Estimates from a network trained on simulations for real and hypothetical materials (not simulated directly).

[ML-r²SCAN+U] ordered inverse spinel Mg₂MnO₄: energy offset of the next same-spin conduction band = 0.00 eV
[ML-r²SCAN] C₂₇H₂₇NO₄ (#146): vibrational Helmholtz energy A_vib at 1000 K = 44 meV/atom
[ML-r²SCAN] Ni₃Mn (#87): minimum plasma frequency = 4.79 eV
[ML-r²SCAN+rVV10] Be₄SbNTe (#63), evaluated at temperature T = 300 K: four-phonon share of heat-carrying phonon scattering in per cent = 6.9